Surrogate-model predictions

At the ML-r2SCAN+rVV10 level, the bct In(001)/hexagonal HfB₂(101̄1) interface shows an ideal work of separation of 1.85 J m⁻².